Surrogate-model predictions

[surrogate HSE06] monoclinic HfO2, Mn-on-Hf substitution immediately neighbouring one C atom in place of a host Hf atom: energy gain upon C_Hf(0) + Mn_Hf(0) → C_Hf–Mn_Hf(0) = 0.59 eV
[estimated HSE06] ZrO2 (space group P42/nmc), interstitial vanadium diffusion, tetragonal, q=+3: migration barrier = 2.09 eV